Predictions of a model fitted to DFT for possibly hypothetical materials (not simulated directly):

Formula	Space group	Case	Method	Remark	Result
monoclinic Ti$_3$Pb$_2$O$_8$	#12	rhodium interstitial (Rh$_{\mathrm{i}}$)	ML-DD-RSH-CAM	further charges may be stable	(+1/0) thermodynamic transition level above the valence band edge 2.65 eV
hexagonal Sc$_5$As$_3$S	#193	-	ML-DFT (r2SCAN)	-	modulus of rigidity (G) 64 GPa
rhombohedral AgPtW	#166	(0001)-oriented surface	ML-DFT (r2SCAN)	-	surface energy per unit area 0.94 J m-2
melt-quenched amorphous Zr$_{93}$C$_7$ (mass density 2.349 g cm⁻³)	-	-	ML-DFT (r2SCAN)	a learned potential made the glass	static dielectric constant 17.1
monolayer Sb2Te3 on Sc(0001)	-	-	ML-r²SCAN+rVV10 with HSE06 band edges	this method failed a lab check	Φ$_{Bn}$ -0.18 eV
orthorhombic Sc$_2$AsNO$_8$	#29	-	ML-r²SCAN+rVV10	-	estimated bandgap 3.21 eV
rhombohedral FeNi$_2$SbO$_6$	#146	-	ML-r²SCAN+U and HSE06	-	total (electronic + ionic) dielectric constant 12.6
EuSnTeO6	P312, trigonal	-	ML-DFT (r2SCAN)	-	incompressibility 103 GPa
gallium in gold at 550 K	-	-	ML-DFT (r2SCAN)	-	ΔG$_{seg}$ (bulk → GB) -0.29 eV
Zn(0001) on KBr(110) (rock salt structure)	-	-	ML-r²SCAN+rVV10	this method failed a lab check	work of separation 0.34 J m-2
orthorhombic Pt$_3$Co$_7$MgCa$_3$O$_{17}$	#19	Mg–Co antisite pair, charge: 0	ML-DFT (r2SCAN)	-	site-exchange energy for two neighboring atoms 0.05 eV
triclinic ThSm$_2$La$_2$SiS$_{10}$	#2	at 300 kelvin	ML-DFT (r2SCAN)	-	κ$_L$ (isotopically pure) 1.54 W/m-K
tetragonal In$_5$CuSr	#123	-	ML-DFT (r2SCAN)	-	plasma energy ħω_p 6.11 eV
rhombohedral CuGeSiSe	#160	neutral germanium-site vacancy (V$_{\mathrm{Ge}}$), Ge-rich	ML-DFT (r2SCAN)	-	energy of formation 1.76 eV
monoclinic VCr$_2$Te$_6$	#12	-	ML-r²SCAN+rVV10	-	heat of formation -0.39 eV per atom
monoclinic Al$_2$Fe$_8$Si	#12	(010)-oriented surface	ML-DFT (r2SCAN)	-	vacuum work function 4.68 eV